Estimates from a network trained on simulations for materials that may not exist (not calculations):

| crystal | symmetry | method | result |
|---|---|---|---|
| La2NBr3 | Ibam | ML-r²SCAN | hydrostatic bulk modulus 31 GPa |
| CoAgS2 | P-4m2 | ML-r²SCAN+U+rVV10 and HSE06 | ionic permittivity 1.64 |
| LiTiFe2P2 | R3m, no. 160 | ML-r²SCAN | size of the spin polarisation at Fermi level 12.7 % |
| SrCeV2O8 | R-3c, no. 167 | ML-r²SCAN shifted to the HSE06 gap | refractive index at 589 nm 2.11 |
| RbGdMo2O8 | Pbcn, no. 60 | ML-r²SCAN | ionic permittivity 5.9 |
| Mg2Ag3InCa4 | P-4m2, no. 115 | ML-r²SCAN | cohesive energy with spin-orbit coupling 2.55 eV/atom |
| K2Ti3B3 | Pmmm | ML-r²SCAN | states at Fermi level 0.465 per eV per atom |
| Sc3VCl6 | Pc | ML-r²SCAN | density 2.75 g/cm³ |
| Mg2Ni3Ge5 | Ibam, no. 72 | ML-r²SCAN | lowest plasmon 16.9 eV |
| GeMnO3 | R-3c, no. 167 | ML-r²SCAN+U | estimated gap slope with log volume -3.06 eV |
| Pnma CaSnO3(001) on Pbca TiO2(010) | - | ML-r²SCAN+rVV10 with HSE06 band edges | conduction offset (film less substrate) 0.02 eV |
| Zn13Cu3S18 | F-43m, no. 216 | ML-r²SCAN | spin polarisation of current -9 % |